δ-NbN(100)/CuGaS2(103) was studied in ML-r2SCAN+rVV10 (remark: this method failed a lab check), where its work of separation per unit area equals 1.32 J/m2.
Ag2SO4(111)/CaWO4(101) was studied in ML-r2SCAN+rVV10 (remark: this method failed a lab check), where its work of separation per unit area equals 1.02 J/m2.
TaIr3(110)/Sb2Te3(0001) was studied in ML-r2SCAN+rVV10 (remark: this method failed a lab check), where its work of separation per unit area equals 2.66 J/m2.
Within ML-r2SCAN+rVV10, BaSiN2(010)/MgAl2O4(110) (remark: this method failed a lab check) is found to have a work of separation per unit area of 0.84 J/m2.
Within ML-r2SCAN+rVV10, RbSmO2(10-14)/MoSe2(0001) (remark: this method failed a lab check) is found to have a work of separation per unit area of 0.38 J/m2.
Ga2AsP(001) [zincblende (100)]/YMg(110) was studied in ML-r2SCAN+rVV10 (remark: this method failed a lab check), where its work of separation per unit area equals 2.35 J/m2.
Within ML-r2SCAN+rVV10, Pbca PdSe2(001) on Pnma Pt2Ge3(100) (remark: this method failed a lab check) is found to have a work of separation per unit area of 1.13 J/m2.
Within ML-r2SCAN+rVV10, SrH2(100)/WC(11-20), lattice match 2 (remark: this method failed a lab check) is found to have a work of separation per unit area of 2.42 J/m2.
Within ML-r2SCAN+rVV10, SiO2(110) [I-42d]/La4Ti3O12(0001) (remark: this method failed a lab check) is found to have a work of separation per unit area of 1.91 J/m2.
Cu2SnTe3(010)/AgIn5Se8(001) was studied in ML-r2SCAN+rVV10 (remark: this method failed a lab check), where its work of separation per unit area equals 0.32 J/m2.
Fm-3m PbF2(110) on P2/c InTaO4(11-1) was studied in ML-r2SCAN+rVV10 (remark: this method failed a lab check), where its work of separation per unit area equals 0.96 J/m2.
TaSi2(10-10)/PtSe2(0001) was studied in ML-r2SCAN+rVV10 (remark: this method failed a lab check), where its work of separation per unit area equals 1.46 J/m2.
Within ML-r2SCAN+rVV10, Nb3Si(100)/HfGeTe4(010) (remark: this method failed a lab check) is found to have a work of separation per unit area of 1.90 J/m2.
BaO(100)/Te3SeO8(001) was studied in ML-r2SCAN+rVV10 (remark: this method failed a lab check), where its work of separation per unit area equals 0.65 J/m2.
Cs2TeBr6(100)/InP(100) was studied in ML-r2SCAN+rVV10 (remark: this method failed a lab check), where its work of separation per unit area equals 0.26 J/m2.
Within ML-r2SCAN+rVV10, Pbcn W2C(010) on P42/mnm ZnF2(100) (remark: this method failed a lab check) is found to have a work of separation per unit area of 2.11 J/m2.
I-42d CuGaTe2(110) on P4/nmm SmSF(001) was studied in ML-r2SCAN+rVV10 (remark: this method failed a lab check), where its work of separation per unit area equals 0.42 J/m2.
AgIn5Se8(001)/ZnTe(110) was studied in ML-r2SCAN+rVV10 (remark: this method failed a lab check), where its work of separation per unit area equals 0.27 J/m2.
LaLuO3(001)/NaScO2(10-14) was studied in ML-r2SCAN+rVV10 (remark: this method failed a lab check), where its work of separation per unit area equals 1.14 J/m2.
NaBr(100)/Cr5B3(101) was studied in ML-r2SCAN+rVV10 (remark: this method failed a lab check), where its work of separation per unit area equals 0.83 J/m2.
Pm-3m RbCaF3(100) on Pm-3m CdTiO3(110) was studied in ML-r2SCAN+rVV10 (remark: this method failed a lab check), where its work of separation per unit area equals 0.86 J/m2.
Immm Na2PtO2(010) on P42/mnm SnO2(100) was studied in ML-r2SCAN+rVV10 (remark: this method failed a lab check), where its work of separation per unit area equals 1.20 J/m2.
Within ML-r2SCAN+rVV10, tetragonal MoO2(101)/hexagonal CdSe(10-10), lattice match 4 (remark: this method failed a lab check) is found to have a work of separation per unit area of 0.72 J/m2.
Within ML-r2SCAN+rVV10, SnNb2O6(100)/bcc W(111), lattice match 4 (remark: this method failed a lab check) is found to have a work of separation per unit area of 2.11 J/m2.